formula  symmetry  theory  estimated Eg [eV]
Cu4N2IF  R-3m  ML-HSE06 hybrid DFT  0.35
LiY(SO₄)₂  I-4  ML-HSE06 hybrid DFT  7.37